Estimates for ideal, clean interfaces

[surrogate r2SCAN+rVV10] I41/amd ThCl4(100) on R-3m Bi2Te3(0001): ideal work of separation = 0.16 J/m2